ML estimates for possibly hypothetical materials (not calculations):

We ran ML-r2SCAN on Zr4Al3Te9Os8 (C2/m) and found that its 700–1350 nm absorption cross section per volume of a sphere in water in the small-particle limit is 2.69 μm²/μm³.